Provenance: each value below was estimated by a machine-learned model emulating the named method, and none was calculated or measured. Some random noise has been added.

This section concerns Cu(111) on Sc-terminated ScB$_2$(0001) (aluminium diboride structure) with F at 0.57 monolayer coverage trapped beneath the film (remark: this method has passed no lab check, and failed one on pairs that react), whose relaxed work of adhesion in surrogate r2SCAN+rVV10 is about 0.4 J m⁻².
For the Tl(0001)/Li$_2$SiO$_3$(100) (lithium metasilicate structure) interface with 4.0 N atoms per square nanometre (remark: this method failed a lab check: a work of adhesion's change between two substrates), the relaxed separation work expected from surrogate r2SCAN+rVV10 is 0.4 J m⁻².
Applied to Ru(0001) deposited over N impurities at 7.3e14 cm⁻² on Zr-terminated CaZrO$_3$(010) (orthorhombic perovskite structure) (remark: this method failed a lab check: a work of adhesion's change between two substrates), surrogate r2SCAN+rVV10 gives the separation energy per unit area (after relaxation, impurity kept on the side that minimizes the energy) as 1.1 J m⁻².
For the work of separation of the TiN(001)/AlF$_3$(01$\bar{1}$2) (rhombohedral trifluoride structure) junction incorporating 1.2e15 atoms/cm² of C (remark: this method failed a lab check: a work of adhesion's change between two substrates), surrogate r2SCAN+rVV10 yields about 0.45 J m⁻².
The surrogate r2SCAN value of the work of adhesion (energy per area to part the interface into relaxed surfaces, leaving the impurity where the energy is lower) for CuZn(110) deposited over 8.1e14 atoms/cm² of O on WSi$_2$(001) (molybdenum disilicide structure) (remark: not checked against measurements) is 1.11 J m⁻².
For Ru(0001) deposited over 3.8 atoms of N per square nanometre on In$_2$O$_3$(0001) (corundum structure) (remark: this method failed a lab check: a work of adhesion's change between two substrates), the work of separation (relaxed, with the impurity staying on whichever surface gives the lower energy) expected from surrogate r2SCAN+rVV10 is 0.8 J m⁻².
The surrogate r2SCAN+rVV10 result for the interfacial work of separation of TiAl(101) on HfO$_2$(101) (tetragonal zirconia structure) with 0.43 ML of B between them (remark: this method failed a lab check: a work of adhesion's change between two substrates) is 1.3 J m⁻².
For reference, the surrogate r2SCAN+rVV10 work of separation (relaxed separated slabs minus the joined interface, per unit area, with the impurity on its preferred side) for Pt(111) on Al$_2$O$_3$(0001) (corundum structure) with 5.1 atoms of B per square nanometre where the two meet (remark: this method failed a lab check: a work of adhesion's change between two substrates) is 2.3 J m⁻².
Surrogate r2SCAN+rVV10 puts the relaxed work of separation (impurity left on the energetically preferred surface) for a film of TiN(001) on LaAlO$_3$(11$\bar{2}$0) (rhombohedral perovskite structure) with F at 1/4 monolayer coverage at the interface (remark: this method failed a lab check: a work of adhesion's change between two substrates) at about 1.86 J m⁻².
For Cd(0001)/Ti$_2$N(110) (anti-rutile structure) with 1.43 ML of Cl between film and substrate (remark: this method has passed no lab check, and failed one on pairs that react), the work of adhesion (energy per area to part the interface into relaxed surfaces, leaving the impurity where the energy is lower) expected from surrogate r2SCAN+rVV10 is about 0.9 J m⁻².
The surrogate r2SCAN+rVV10 result for the relaxed work of separation of Au(001) on TiN(001) (rock salt structure) with 7.5e14 atoms/cm² of Cl where the two meet (remark: this method has passed no lab check, and failed one on pairs that react) is 0.6 J m⁻².
